Neural-network predictions (not simulated directly)

With ML-r²SCAN, we obtain for monoclinic Be₂Cu₃₆Pd₃Au₁₅ [Pm, no. 6] an abs. cross section per particle volume (small sphere in water, 400–700 nm) of 24 μm²/μm³.
With ML-r2SCAN+rVV10 shifted to the HSE06 gap, we obtain for triclinic Ge₂₈H₂₆Li₂N₆S₄ [P1̄, no. 2] an estimated absorption onset energy minus bandgap of 0.20 eV.
Calculations on tetragonal Ca₃Ga₂O₆ [I4/mmm, no. 139] with ML-r2SCAN0 yield an estimated smallest valence-to-conduction band separation at the same k-point of 5.1 eV.
Calculations on monoclinic Ca₄MgHgAs₄ [P2₁, no. 4] with ML-r2SCAN+D4 yield a magnetic moment per atom of 0.00 μ_B/atom.
With ML-r²SCAN, we obtain for Au5ZnAs [P4/mmm] an interband contribution to ε_2 at 0.75 eV of 56.
With ML-r2SCAN+rVV10 shifted to the HSE06 gap, we obtain for orthorhombic Na₂AgTlBr₄ [Cmcm, no. 63] a direct-transition absorption onset at α = 1 × 10⁴ cm⁻¹ of 4.2 eV.
Calculations on cubic Ga₄P₆N₁₂S [I4̄3m, no. 217] with ML-r²SCAN yield a hole polaron stabilization energy of 220 meV.
With ML-r²SCAN, we obtain for tetragonal LaHfGe [I4/mmm, no. 139] a spectral width of the indefinite-permittivity range of 0.00 eV.
Calculations on LiBi2CuO2S2 [P-4m2] with ML-r2SCAN shifted to the HSE06 gap with spin–orbit coupling yield an estimated absorption onset energy minus bandgap of 0.20 eV.
With ML-r2SCAN with HSE06 band edges, we obtain for N on O's site in La2ZnPtO6 [P21/c] (remark: further charges may be stable) a (+/0) level's depth below the conduction band minimum of 2.4 eV.
Calculations on SrAu₂O₄(100) covered by PrSF(001) with ML-r2SCAN+rVV10 yield an interface dipole Δ of 0.0 eV.
Calculations on tetragonal Sc₃Ti₃Cu₂Pd₄ [P4/mmm, no. 123] with ML-r²SCAN yield an atomic volume of 16 Å^3/atom.
Calculations on tetragonal PbBeBr₄ [I4₁/amd, no. 141] with ML-r2SCAN shifted to the HSE06 gap with spin–orbit coupling yield a η_max of an ideal 0.5 μm thick solar cell (direct transitions only) of 1 %.
With ML-r²SCAN, we obtain for trigonal Mn₂ZnPuO₆ [P3̄1m, no. 162] a current spin polarization of 100 %.
With ML-r²SCAN, we obtain for hexagonal LaMgNi [P6̄2m, no. 189] a maximum sphere-projected spin moment of 0.2 μB.
Calculations on tetragonal PrRhGe₃ [I4mm, no. 107] with ML-r²SCAN yield an elastic constant C13 of 78 GPa.